Estimates for ideal, clean interfaces

surrogate r2SCAN+rVV10 run on P63/m Ti3Se4(10-10) on P4/mcc NbTe4(100) finished: interface separation energy = 1 J/m2
surrogate r2SCAN+rVV10 run on Cr(110)/orthorhombic perovskite-structured LaGaO3(010) stack (remark: this method failed a lab check: a work of adhesion's change between two substrates) finished: work of interfacial separation per unit area = 3 J/m2
surrogate r2SCAN+rVV10 run on MAX-phase Ti2GaN(0001) grown on rhombohedral RbLuSe2(0001) (remark: this method failed a lab check: work of separation) finished: interface separation energy = 0.3 J/m2
surrogate r2SCAN+rVV10 run on tetragonal Sn(101) grown on trigonal CaCd2As2(0001) (remark: this method failed a lab check: work of separation) finished: interface separation energy = 0.7 J/m2